# Values estimated by a neural network for real and hypothetical materials

When double perovskite calcium orthotellurate is calculated with ML-DD-RSH-CAM with spin-orbit coupling, the predicted electronic band gap is 7.44 eV. We ran ML-HSE06 on Cu3Cr3S8 (copper chromium sulfide) (space group R-3m) and found that its predicted electronic band gap is 0.00 eV. We ran ML-HSE06 on ReRu5Si4 (rhenium ruthenium silicide) (space group P4/mmm) and found that its predicted electronic band gap is 0.00 eV. When Li2LuInTe6Se (space group P-1) is calculated with ML-HSE06, the predicted electronic band gap is 0.90 eV. When C5H6MoN8 (space group Fdd2) is calculated with ML-HSE06, the predicted electronic band gap is 2.22 eV. When Hg4Te2SeS (space group I-4) is calculated with ML-GW (G0W0@r2SCAN), the predicted electronic band gap is 0.10 eV. We ran ML-HSE06 on Cd2Zn2PSeSBr (space group Pc) and found that its predicted electronic band gap is 2.18 eV. We ran ML-HSE06 on LaY5Sb6 (lanthanum yttrium antimonide) (space group C2/m) and found that its predicted electronic band gap is 0.00 eV. We ran ML-PBE0 on Cd7CuHf8F48 (cadmium copper hafnium fluoride) (space group C2/m) and found that its predicted electronic band gap is 5.63 eV. When KY2Sb2S8 (space group Cm) is calculated with ML-HSE06, the predicted electronic band gap is 1.32 eV. When CaPbSe2 (calcium lead selenide) (space group P4/mmm) is calculated with ML-HSE06, the predicted electronic band gap is 0.97 eV. When KMoSbO6 (space group Ima2) is calculated with ML-HSE06, the predicted electronic band gap is 3.96 eV. When Ba3OTeS (space group Fdd2) is calculated with ML-HSE06, the predicted electronic band gap is 2.77 eV. We ran ML-HSE06 on ScTiTaO6 (scandium titanium tantalum oxide) (space group P312) and found that its predicted electronic band gap is 4.56 eV. We ran ML-GW (G0W0@HSE06) on LaYN2 (lanthanum yttrium nitride) (space group P31m) and found that its predicted electronic band gap is 1.84 eV. We ran ML-HSE06 on Rb3In(BrO3)6 (space group P-1) and found that its predicted electronic band gap is 5.29 eV. We ran ML-HSE06 on Y2GeS (space group P4/mmm) and found that its predicted electronic band gap is 0.00 eV. We ran ML-HSE06 on K2Fe2CoCl5F3 (space group P1) and found that its predicted electronic band gap is 3.33 eV. When Li2AgNbS4 (lithium silver niobium sulfide) (space group Pmn21) is calculated with ML-HSE06, the predicted electronic band gap is 2.86 eV. We ran ML-HSE06 on YMnRuSi2 (yttrium manganese ruthenium silicide) (space group I-4m2) and found that its predicted electronic band gap is 0.00 eV. We ran ML-HSE06 on NiAlNdO4 (space group Pnna) (remark: 4f levels left out) and found that its predicted electronic band gap is 4.44 eV. We ran ML-HSE06 on C14H12O2Se (space group C2/c) and found that its predicted electronic band gap is 3.65 eV. When BAlTeO6 (space group P-31c) is calculated with ML-HSE06, the predicted electronic band gap is 4.60 eV. We ran ML-HSEsol on CsRb2As (space group Pmmn) and found that its predicted electronic band gap is 0.59 eV.